Estimates, from a fitted model

Columns: ML-estimated Debye θ [K]; ML-estimated volume per atom V₀ [Å^3]; ML-estimated maximum zone-centre phonon frequency [cm^-1]; ML-estimated modulus of compression [GPa]; ML-estimated temperature of fusion [K]
SrSc2(IrO3)4 | 395 11.41 740 200 1700
Na2CaGa2FeS8 | 260 23.1 420 34 1000
Co10V2Y | 395 12.58 320 170 1500
Ce0.95La0.05Ni1.712As2 (I4/mmm) | 300 17.21 260 100 1600
CaAs12Os4 | 350 18.25 310 140 1600
Ta0.06V0.94 | 355 14.05 320 170 2000
LaZn3Ga2 (P6/mmm) | 336 19.04 230 77 1200
TaMnSi | 419 13.82 460 200 2200
TiNbO | 497 13.04 520 210 2200
ZrP1.5O0.5 | 473 15.96 520 150 1800
Fe6W6N | 394 12.63 480 310 1900
KBa | 94.3 69.4 110 5.4 610
Y4N5 | 507 14.46 680 150 2100
Os0.3Ru0.7 | 519 13.71 250 350 2600
Nb1.8Zr0.2AlO | 435 14.21 590 200 2000
Pt0.7Pd0.3Ge (Pnma) | 279 16.04 260 160 1200
Sr2CuTe0.37W0.63O6 | 384 12.47 840 130 1800
Er0.9S0.1 | 184 28.8 230 52 1700
Pd0.27Co0.73 | 395 12.20 260 180 1600
Rb2PCl4N | 158 28.3 950 12 550
W4Re1.98Mn0.02Te8 | 147 24.7 250 42 1400
CaCd3 | 223 23.9 170 45 950
YCu0.4Se0.75Te1.25 | 203 26.7 210 53 1500
CsY6Ga2Ag5S15 | 262 22.5 370 59 1400